## Er2Ni15Pt6Rh3 in R3m, (11-20) surface
ML-r2SCAN results
WF: 4.40 eV